Calculated results with some random noise added

{"compound": "SiC", "space_group": "P63mc", "system": "vacancy-mediated Sn_Si (V_Si partner), q = 0, 4H, unpaired electrons: 2", "method": "approximate r2SCAN", "migration barrier (within the (0 0 1) plane) [eV]": 6.14}